Estimates, from a fitted model

Columns: ML-estimated coefficient of thermal conductivity [W/m·K]; ML-estimated enthalpy of formation [eV/atom]; ML-estimated volume per atom [Å³ per atom]; ML-estimated Debye temperature [kelvins]; ML-estimated shear modulus [GPa]
CsY2TaO6 (Pmn2_1) | 1.82, -3.41, 15.28, 388, 59
As7C12Tb2 | 8.8, 0.33, 18.19, 260, 22
tantalum pentaiodide | 0.69, -0.47, 38.6, 99.3, 7.1
Zr0.448Tb0.672Rh0.98Sb0.9 | 6.7, -1.06, 20.3, 245, 51
CoF | 12.2, -1.59, 11.43, 371, 34
PtVFe2 | 19.0, -0.24, 12.87, 379, 90
MgSi0.95Ge0.05N2 | 17.0, -1.36, 10.70, 878, 110
Rb2H4AsO6 | 0.87, -1.48, 14.01, 246, 10